Q: What does ML-r²SCAN with HSE06 band edges give for oxygen-site nitrogen (N_O) in Ge3O4 (space group P42/mbc) (growth conditions most conducive to defect formation) (remark: further charges may be stable)?
A: The formation energy with the Fermi level at midgap is 0.86 eV.

Q: What does ML-r²SCAN+rVV10 with HSE06 band edges give for Te on Cd's site in Cd3Ni6Ag2SnTe12 (space group P21) (in the growth that favours it most) (remark: further charges may be stable)?
A: The formation energy with the Fermi level at midgap is 1.33 eV.

Task: estimate the ML-r²SCAN with HSE06 band edges result for scandium-site zinc (Zn_Sc) in O4ScTa (space group Pnc2) (growth conditions most conducive to defect formation) (remark: further charges may be stable).
Answer: formation energy with the Fermi level at midgap 0.26 eV

Task: estimate the ML-r²SCAN+rVV10 with HSE06 band edges result for a vacant indium site (Va_In) in InTe (space group R3m) (growth conditions most conducive to defect formation) (remark: further charges may be stable).
Answer: formation energy with the Fermi level at midgap 0.82 eV

Q: What does an ML model of the study of a defect (r²SCAN+rVV10, against HSE06's band edges) give for phosphorus-site fluorine (F_P) in AlGaIn2P4 (space group Pc) (remark: further charges may be stable)?
A: The defect formation enthalpy at mid-gap E_F under the growth conditions most favourable to the defect is 2.18 eV.

Task: estimate the ML-r²SCAN+rVV10 with HSE06 band edges result for a vacant cadmium site (Va_Cd) in AgAlCdTe3 (space group Cm) (growth conditions most conducive to defect formation) (remark: further charges may be stable).
Answer: formation energy with the Fermi level at midgap 0.31 eV

Task: estimate the ML-r²SCAN+rVV10 with HSE06 band edges result for a vacant selenium site (Va_Se) in InSc3Se6 (space group R3) (growth conditions most conducive to defect formation) (remark: further charges may be stable).
Answer: formation energy with the Fermi level at midgap 1.42 eV

Task: estimate the ML model of the study of a defect (r²SCAN+rVV10, against HSE06's band edges) result for Al on Ti's site in Na8TiSb4 (space group Fd-3m) (remark: further charges may be stable).
Answer: defect formation enthalpy at mid-gap E_F under the growth conditions most favourable to the defect 0.36 eV

Q: What does ML-r²SCAN+rVV10 with HSE06 band edges give for I on S's site in InSbS (space group C2/m) (in the growth that favours it most) (remark: further charges may be stable)?
A: The formation energy with the Fermi level at midgap is 1.05 eV.

Task: estimate the ML-r²SCAN with HSE06 band edges result for scandium-site tin (Sn_Sc) in BaO10Sc2Si3 (space group P21/m) (growth conditions most conducive to defect formation) (remark: further charges may be stable).
Answer: formation energy with the Fermi level at midgap 0.55 eV

Q: What does ML-r²SCAN with HSE06 band edges give for an interstitial fluorine atom (F_i) in Ga2GeO5 (space group Cmcm) (growth conditions most conducive to defect formation) (remark: further charges may be stable)?
A: The formation energy with the Fermi level at midgap is 2.64 eV.

Q: What does ML-r²SCAN with HSE06 band edges give for O vacancy in (H3O)LiSeO4 (space group Pna21) (in the growth that favours it most) (remark: further charges may be stable)?
A: The formation energy with the Fermi level at midgap is 0.86 eV.

Task: estimate the ML-r²SCAN with HSE06 band edges result for a copper-on-zinc antisite (Cu_Zn) in Cu2S4VZn (space group Pmn21) (growth conditions most conducive to defect formation) (remark: further charges may be stable).
Answer: formation energy with the Fermi level at midgap -0.01 eV

Task: estimate the ML-r²SCAN+rVV10 with HSE06 band edges result for an interstitial oxygen atom (O_i) in As2Ca2Mg (space group Cmc21) (growth conditions most conducive to defect formation) (remark: further charges may be stable).
Answer: formation energy with the Fermi level at midgap 1.75 eV

Task: estimate the ML model of the study of a defect (r²SCAN+rVV10, against HSE06's band edges) result for interstitial H in PbZrO4 (space group I41/a) (remark: further charges may be stable).
Answer: defect formation enthalpy at mid-gap E_F under the growth conditions most favourable to the defect 0.10 eV

Q: What does ML-r²SCAN with HSE06 band edges give for interstitial Zr in MgZrS3 (space group Fd-3m) (in the growth that favours it most) (remark: further charges may be stable)?
A: The formation energy with the Fermi level at midgap is -1.19 eV.

Q: What does ML-r²SCAN with HSE06 band edges give for gallium-site rhodium (Rh_Ga) in GaLaO3 (space group Pnma) (growth conditions most conducive to defect formation) (remark: further charges may be stable)?
A: The formation energy with the Fermi level at midgap is 0.13 eV.

Task: estimate the ML-r²SCAN with HSE06 band edges result for the titanium self-interstitial (Ti_i) in CdO5Ti2 (space group Pbam) (growth conditions most conducive to defect formation) (remark: further charges may be stable).
Answer: formation energy with the Fermi level at midgap -1.58 eV

Q: What does ML-r²SCAN with HSE06 band edges give for cadmium-site europium (Eu_Cd) in CdCu2S2Se2Sn (space group Fmm2) (growth conditions most conducive to defect formation) (remark: further charges may be stable)?
A: The formation energy with the Fermi level at midgap is 1.02 eV.

Task: estimate the ML-r²SCAN with HSE06 band edges result for an interstitial hydrogen atom (H_i) in Cu5GaSe8Si2 (space group P1) (growth conditions most conducive to defect formation) (remark: further charges may be stable).
Answer: formation energy with the Fermi level at midgap 1.60 eV

Task: estimate the ML-r²SCAN+rVV10 with HSE06 band edges result for cadmium-site yttrium (Y_Cd) in CaCdSe2 (space group P63/mmc) (growth conditions most conducive to defect formation) (remark: further charges may be stable).
Answer: formation energy with the Fermi level at midgap -0.05 eV

Q: What does ML-r²SCAN with HSE06 band edges give for nitrogen-site sulfur (S_N) in β-HNSr (growth conditions most conducive to defect formation) (remark: further charges may be stable)?
A: The formation energy with the Fermi level at midgap is 1.67 eV.

Q: What does ML-r²SCAN+rVV10 with HSE06 band edges give for Bi on Te's site in PbTe (space group Fm-3m) (in the growth that favours it most) (remark: further charges may be stable)?
A: The formation energy with the Fermi level at midgap is 0.27 eV.

Task: estimate the ML-r²SCAN+rVV10 with HSE06 band edges result for a vacant silver site (Va_Ag) in Ag3As2K3 (space group R-3m) (growth conditions most conducive to defect formation) (remark: further charges may be stable).
Answer: formation energy with the Fermi level at midgap 0.97 eV